According to ML-DD-RSH-CAM, Ni on Bi's site in Sr2Li7Y2BiSe7 (C2/m) (remark: further charges may be stable) has an ε(+1/0) − E_v of 0.26 eV.

At the ML-HSE06 level, a S-on-O substitution (S_O) in tin(IV) oxide (P4_2/mnm) (remark: further charges may be stable) shows an ε(+1/0) − E_v of 0.99 eV.